TlSi2Ge6Te12 (#12)
functional: ML-DFT-r2SCAN
product of resistivity and electron mean free path along the most favourable axis: 47.0 ×10⁻¹⁶ Ω m²

SmCdCa (#194)
functional: ML-DFT-r2SCAN
remark: probably metallic, and in good metals electrons carry most of the heat
glass limit of κ_lat: 0.411 W/mK